CaNiAlP2 (space group I-4m2) was studied in ML-r2SCAN, where its shear modulus μ equals 42 GPa.